Calculated results with some random noise added

β-Ga2O3 [C2/m], nearest-neighbor pair of N on the O site and substitutional Mg on the Ga sublattice by approximate HSE06 -> binding energy (positive if they attract) (between neutral defects) 1.32 eV
baddeleyite-type HfO2, La in place of one Hf atom next to Sc in place of one Hf atom by approximate HSE06 (remark: the host may rearrange around La_Hf–Sc_Hf(+1); a lower state of La_Hf–Sc_Hf(+1) may be missing; the host may rearrange around La_Hf(+1)) -> complex binding energy, La_Hf(+1) + Sc_Hf(0) → La_Hf–Sc_Hf(+1) 1.53 eV
θ-Al2O3, substitutional Si on the Al sublattice diffusing with a Al vacancy in the -2 charge state by approximate r2SCAN -> energy barrier for diffusion (excluding formation) (along [0 1 0]) 3.49 eV
Hf0.5Zr0.5O2 in hafnia's polar orthorhombic form, with Hf and Zr in alternate (001) planes, Ti-on-Hf substitution and Sc occupying one Hf site side by side by approximate HSE06 -> binding energy (positive if they attract) (Sc_Hf(0) + Ti_Hf(0) → Sc_Hf–Ti_Hf(0)) -0.23 eV
4H-SiC [P63mc], B on Si's site next to a vacancy of Si by approximate HSE06 (remark: B_Si–v_Si(-4) may not be converged; B_Si–v_Si can rearrange into a lower defect) -> position of the -3/-4 level above the VBM 3.2 eV
wurtzite GaN, Ge on Ga's site next to Si on Ga's site by approximate HSE06 -> binding energy (Fermi level at the valence band's top) -0.85 eV
HfSiO4 [I41/amd], vacancy on the Hf site next to a H atom at an interstitial site by approximate HSE06 -> position of the -1/-3 level above the VBM 1.8 eV
wurtzite AlN [P63mc], first-neighbour pair formed by a single N interstitial and a single Zr atom replacing Al by approximate HSE06 -> binding energy evaluated at the conduction band's bottom 1.51 eV
cubic Sc2O3 [Ia-3], Al on Sc's site next to Mg on Sc's site by approximate HSE06 -> binding energy of the neutral pair 0.44 eV
monoclinic ZrO2, N_O–V_O pair [+1] by approximate HSE06 -> migration barrier (within the (1 0 0) plane) 1.9 eV
cubic GaAs, As on Ga's site next to Cu on Ga's site by approximate HSE06 -> binding energy of the complex formed via As_Ga(+2) + Cu_Ga(-1) → As_Ga–Cu_Ga(+1) 0.57 eV
2H-MoS2 [P63/mmc], vacancy on the Mo sublattice adjacent to P occupying one S site by approximate HSE06 (remark: P_S–v_Mo(-3) may not be converged; P_S–v_Mo can rearrange into a lower defect) -> fixed-charge binding energy (q = -3) 0.72 eV
α-quartz SiO2, nearest-neighbour pair of an extra F atom between lattice sites and S substituting for O by approximate HSE06 (remark: S_O–F_i(+3) can rearrange into a lower defect; S_O–F_i(+3) may not be converged; the host may rearrange around S_O–F_i(+3); S_O(+2) may not be converged; the host may rearrange around S_O(+2); F_i(+1) can rearrange into a lower defect; F_i can rearrange into a lower defect) -> binding energy (Fermi level at the valence band's top) 2.36 eV
ZnTe [F-43m], interstitial Fe diffusion, zinc-blende, charge +1, unpaired electrons: 3 by approximate r2SCAN (remark: The search reached its limit of time before it had tried every likely hop, so a lower path is likelier than usual) -> migration barrier (in all three dimensions) 0.16 eV
WSe2 [P63/mmc], Se-site S with an adjacent Se vacancy in charge state 0, bulk 2H by approximate r2SCAN -> migration energy (within the (0 0 1) plane) 2.89 eV
zinc-blende GaSb, interstitial hydrogen beside a missing antimony atom by approximate HSE06 (remark: v_Sb–H_i(-1) can rearrange into a lower defect; v_Sb–H_i can rearrange into a lower defect; v_Sb can rearrange into a lower defect; the host may rearrange around H_i(-1)) -> pair binding energy at total charge -1 1.42 eV